These notes report only estimates from a machine-learned model of what the named methods would give, not calculations or measurements. Some random noise has been added.

ML-r2SCAN+rVV10 | the Ir(111)/delafossite-type PtCoO<sub>2</sub>(01-12) stack with a sheet density of 1.0e15 titanium atoms per cm² between the layers (remark: this method has passed no lab check, and failed one on pairs that react) | relaxed separation work (lower of the values for leaving the impurity on the film or on the substrate) | 4.6 J/m^2
This section concerns Lu on SiGe(110) with an interstitial molybdenum atom at the interface (remark: an idealized interface), whose bulk-to-interface transfer energy (dopant energy at the best interface site minus that in the semiconductor) in ML-r2SCAN meta-GGA is -2.24 eV.
Turning to a substitutional aluminum atom where HfGe meets Si(111) (remark: an idealized interface), the ML-r2SCAN meta-GGA segregation energy (energy change on moving the dopant from inside the semiconductor to its most stable interface site) amounts to about -1.6 eV.
For Ni(001) on ZrO<sub>2</sub>(-111) (baddeleyite type) with hydrogen impurities at 6.8e14 cm⁻² where the two meet (remark: not checked against measurements), the relaxed work of separation (impurity left on the energetically preferred surface) expected from ML-r2SCAN meta-GGA is 0.67 J/m^2.
For the segregation energy (final minus initial energy as the dopant leaves the semiconductor interior for the best interface site) of an interface between La<sub>5</sub>Si<sub>3</sub> and Ge(001) containing a single nickel interstitial (remark: an idealized interface), ML-r2SCAN meta-GGA yields -2.5 eV.
The binding energy Eb for neutral defects (isolated defects minus complex) obtained with ML-HSE06 hybrid DFT for a pair made of a substitutional La impurity and a substitutional Li impurity in silicon is 2.96 eV.
ML-HSE06 hybrid DFT | a N self-interstitial next to a B monovacancy in BN (F-43m, #216) | binding energy of the complex for neutral pair from neutral constituents (isolated defects minus complex) | about 6.9 eV
Checked the ML-r2SCAN+rVV10 relaxed work of separation for the Rh(111)/lithium niobate-type LiNbO<sub>3</sub>(11-20) boundary decorated with boron at 4.1 atoms per nm² (remark: this method failed a lab check: a work of adhesion's change between two substrates) and got 1.7 J/m^2.
For zinc occupying one Si site at the interface of Si(110) with an overlayer of Mo<sub>3</sub>Ge (remark: an idealized interface), the segregation energy (minimum dopant energy over interface sites minus its energy within the semiconductor) at the ML-r2SCAN meta-GGA level of theory is -1.9 eV.
The short answer is that the ML-r2SCAN meta-GGA segregation energy (dopant energy at the best interface site minus that inside the semiconductor) for nitrogen at an interstitial site at the Al<sub>2</sub>O<sub>3</sub>/Si(001) interface (remark: an idealized interface; a learned potential made the glass) is -1.4 eV.
As for interstitial chlorine held at a vacant site bordered by four In in substitutional positions in diamond cubic Si (Fd-3m), the neutral-interstitial binding energy with ML-HSE06 hybrid DFT comes out at about 3.6 eV.
Applied to an interface between Ru and SiGe(001) containing the Sc_i defect (remark: an idealized interface), ML-r2SCAN meta-GGA gives the segregation energy (best interface site versus semiconductor bulk, negative values favour pile-up) as about -2.2 eV.
The interfacial segregation energy (energy at the preferred interface site, taking the semiconductor interior as zero) that ML-r2SCAN meta-GGA assigns to gallium on a host lattice site at an interface site in the ZrIr<sub>2</sub>/Si(001) stack (remark: an idealized interface) is -1.1 eV.
